# Estimates from a network trained on simulations

With ML-r2SCAN+rVV10, we obtain for Rb₂LiBP₂ in C2/m a predicted dE_g/d ln V of 0.3 eV.
Calculations on CdH₁₈C₃₂Br₂N₆Cl₂ in P2₁/c with ML-r2SCAN+rVV10 yield an electron effective mass along c of 2.1 m₀.
Calculations on AuSb(SiO₄)₂ in C2/m with ML-r²SCAN yield an electron DOS effective mass of 6 m₀.
With ML-r²SCAN, we obtain for Ti₃Fe₄Te₄PtO₂₄ in Cc (T = 300 K) a κ_lat (grain size 100 nm) of 2.9 W/m-K.